1. KCdBr3 [Pnma]: ML-r2SCAN and r2SCAN+rVV10 reflectance below the gap 0.090
2. Al$_{6}$ZnCu$_{2}$O$_{12}$ [C2/m]: ML-HSE06 reflectance below the gap 0.081
3. Co$_{3}$P$_{4}$O$_{6}$F$_{6}$ [R3]: ML-HSE06 reflectance below the gap 0.0465
4. ScYSe$_{3}$ [Pnma]: ML-r2SCAN and r2SCAN+rVV10 reflectance below the gap 0.235
5. Ba$_{2}$Zr$_{3}$O$_{8}$ [C2/m]: ML-HSE06 reflectance below the gap 0.093
6. ZnLu$_{2}$SnO$_{6}$ [R3]: ML-HSE06 reflectance below the gap 0.104
7. SrLa$_{3}$O$_{6}$(PO$_{4}$)$_{2}$ [P2$_{1}$/m]: ML-HSE06 reflectance below the gap 0.078
8. Ra$_{2}$GdUO$_{6}$ [Fm-3m]: ML-HSE06 reflectance below the gap 0.113
9. CaAl$_{2}$SnTe$_{2}$Se [Pnma]: ML-HSE06 reflectance below the gap 0.251
10. BaCaZnWO$_{6}$ [F-43m]: ML-r2SCAN reflectance below the gap 0.129
11. BaMn$_{3}$Cu$_{6}$Hg$_{3}$Ge$_{3}$S$_{16}$ [P2$_{1}$/m]: ML-r2SCAN reflectance below the gap 0.225
12. CaHfNbNi$_{2}$O$_{8}$ [I4$_{1}$md]: ML-PBEsol+U reflectance below the gap 0.254
13. BaSr$_{2}$Sc$_{6}$Fe$_{6}$O$_{21}$ [Pcca]: ML-HSE06 reflectance below the gap 0.135
14. La2TeO5 [Pnma]: ML-HSE06 reflectance below the gap 0.113
15. BaFe$_{2}$(V$_{2}$O$_{7}$)$_{2}$ [P-1]: ML-r2SCAN+U and HSE06 reflectance below the gap 0.106
16. CaAgSeCl [P4/nmm]: ML-r2SCAN reflectance below the gap 0.155
17. MnZrO3 [R-3]: ML-PBEsol+U reflectance below the gap 0.144
18. Tm$_{3}$Te$_{3}$Br$_{2}$ClO$_{12}$ [P-1]: ML-HSE06 reflectance below the gap 0.096
19. SnZr$_{2}$O$_{6}$ [C2/c]: ML-HSE06 reflectance below the gap 0.121
20. SrTi$_{3}$NbInO$_{11}$ [Pc]: ML-HSE06 reflectance below the gap 0.145
21. CaSGe$_{3}$O$_{9}$ [P-6c2]: ML-r2SCAN reflectance below the gap 0.075
22. Sr$_{2}$CaAl$_{2}$As$_{4}$ [C2/m]: ML-r2SCAN and r2SCAN+rVV10 reflectance below the gap 0.250
23. Cu2BaSiTe3S [Cm]: ML-r2SCAN and r2SCAN+rVV10 reflectance below the gap 0.226
24. GdNiAs [F-43m]: ML-HSE06 reflectance below the gap 0.351